crystal, functional, ideal work of separation (unrelaxed) [J/m2]
Al(100)/1L SnSe2 junction, ML-r2SCAN+rVV10, 5.86
AuAl2(111)/1L GaTe junction, ML-r2SCAN+rVV10, 0.44
Pb(111)/1L BiOCl junction, ML-r2SCAN+rVV10, 0.29
Os(0001)/1L phosphorene junction, ML-r2SCAN+rVV10, 3.72
monolayer antimonene on Ru(10-11), ML-r2SCAN+rVV10, 2.75
TiSe2/1L ZrSe2 junction, ML-r2SCAN+rVV10, 0.25
Bi(01-12)/1L Bi2Se3 junction, ML-r2SCAN+rVV10, 0.35
PtTe/1L PtSe2 junction, ML-r2SCAN+rVV10, 0.35
ZrC(100)/1L PdS2 junction, ML-r2SCAN+rVV10, 0.81
Cu(110)/1L PdS2 junction, ML-r2SCAN+rVV10, 1.32
NiSi2(110)/1L BiOI junction, ML-r2SCAN+rVV10, 0.29
IrTe2/1L ZrNCl junction, ML-r2SCAN+rVV10, 0.22